Compound & Space group & System & Functional & Remark & Result \\
\hline
In$_{0.125}$Al$_{0.875}$As$_{0.625}$Sb$_{0.375}$/InAlAs (37.5% In) interface grown on Si$_{0.25}$Ge$_{0.75}$(001) & - & - & ML-HSE06 + spin-orbit coupling & this method failed a lab check & conduction band discontinuity ΔE$_c$ (positive if higher in In$_{0.375}$Al$_{0.625}$As) 0.1 eV \\
Li$_{23}$Sr$_6$ & Fm$\bar{3}$m & - & ML-r2SCAN meta-GGA & - & resistivity ρ at 300 K 26 μΩ cm \\
a-Al-Bi-Ti-O (cation ratio Al:Bi:Ti = 40:36:24) & - & - & ML-r2SCAN+rVV10 & a learned potential made the glass & Young's modulus (Y) 87 GPa \\
(001) Sc$_4$As$_2$PSe surface & P2/m & - & ML-r2SCAN meta-GGA & - & work function Φ 4.2 eV \\
BiScS$_3$ & Pnma & Bi-on-Sc antisite defect (Bi$_{\mathrm{Sc}}$) & ML-r2SCAN+rVV10 with HSE06 band edges & further charges may be stable & (+1/0) level relative to the valence band maximum 0.3 eV \\
AgZnInSe$_3$ & Cm & - & ML-r2SCAN meta-GGA & - & ε$_{elec}$ from r2SCAN 7.8 \\
BaSnO$_3$ & P6$_3$/mmc & neutral Sn monovacancy (V$_{\mathrm{Sn}}$), Sn-rich limit & ML-r2SCAN meta-GGA & - & E$_{form}$ 9.7 eV \\
Ir & Fm$\bar{3}$m & dilute-limit Mn incorporation & ML-r2SCAN meta-GGA & - & heat of solution ΔH$_{sol}$ from the pure element -0.9 eV \\
a-Bi-Si-Al-O (cation ratio Bi:Si:Al = 58:32:10) & - & - & ML-r2SCAN+rVV10 & a learned potential made the glass & energy of formation from the elements -2.1 eV atom⁻¹ \\
a-Zr-Bi-Hf-O (cation ratio Zr:Bi:Hf = 65:24:11) & - & - & ML-r2SCAN meta-GGA & a learned potential made the glass & static k value 25 \\
Ca3Ho3SbSi2O14 & P321 & neutral Ho vacancy, Ho-rich & ML-r2SCAN meta-GGA & - & E$_{form}$ 14.7 eV \\
NaTl2WF6 & C2/m & (20-1) surface & ML-r2SCAN+U & - & γ$_{surf}$ 0.3 J m⁻² \\
Pna2$_1$ magnesium germanium nitride (100)/Pnma Cd$_2$GeAs$_4$(001) stack & - & - & ML-r2SCAN+rVV10 with HSE06 band edges & - & valence band discontinuity ΔE$_v$ (positive if higher in MgGeN$_2$) -1.7 eV \\
AlGaAs$_2$(110) with a nitinol overlayer & - & - & ML-r2SCAN meta-GGA & - & areal energy density of the interface 0.4 J m⁻² \\
R-3m Ba3Nb2O8(0001) on Pnma MoO3(100) & - & - & ML-r2SCAN+rVV10 with HSE06 band edges & - & valence band discontinuity ΔE$_v$ (positive if higher in Ba$_3$Nb$_2$O$_8$) 2.3 eV \\
SrAg$_6$B$_2$O$_7$ & C2/c & for T = 300 K & ML-r2SCAN meta-GGA & - & κ$_L$ (isotopically pure) 0.9 W/m-K \\